Estimates, from a fitted model

ML-estimated polycrystalline bulk modulus [GPa]:
Al2 F9 K1 Sr1 is 60
Co2 O6 Te1 (Pbcn) is 200
Al2 O4 Sm1 is 130
Ba2 Fe1 Mn1 S6 (Fm-3m) is 51
Nb2P0.85As0.15C is 230
Fe1.5Ti1.5O4 is 170
Ni3 O1 Pb1 is 130
Hf1 Rh1 Sb1 is 150